sodium gallate (P6₃/mmc) / ML-r²SCAN / average volume per atom: 10.4 Å3/atom
Zr2CoAl8 (P4/mmm) / ML-r²SCAN / average volume per atom: 16.2 Å3/atom
LaRh₂Ga₃ (Cmcm) / ML-r²SCAN / average volume per atom: 18.3 Å3/atom
C8H12O3 (P-1) / ML-r²SCAN+rVV10 / average volume per atom: 8.00 Å3/atom
InSb₃S₆ (P2₁/m) / ML-r²SCAN+rVV10 / average volume per atom: 25.2 Å3/atom
TeV3O9 (C2/c) / ML-r²SCAN / average volume per atom: 15.9 Å3/atom
RaLaHg₂Tl₂ (P6̄m2) / ML-GGA-PBEsol / average volume per atom: 30.4 Å3/atom
ScSb₃Se₆ (R3̄m) / ML-r²SCAN+D4 / average volume per atom: 27.5 Å3/atom
BiRuGe (P-421m) / ML-r²SCAN / average volume per atom: 20.2 Å3/atom
Rb₂TlBSe₃ (P2₁/m) / ML-r²SCAN+rVV10 / average volume per atom: 31.6 Å3/atom
SRu₃Zn₂ (P4/mmm) / ML-r²SCAN / average volume per atom: 13.2 Å3/atom
ScZr₂Ag (Cmcm) / ML-GGA-PBEsol / average volume per atom: 21.2 Å3/atom